Properties predicted by machine learning for known or invented materials

Formula & Space group & Theory & Electron effective mass [m_e] \\
\hline
Gd$_{2}$O$_{4}$TeZr & Pbcm & ML-r2SCAN meta-GGA & 3.0 \\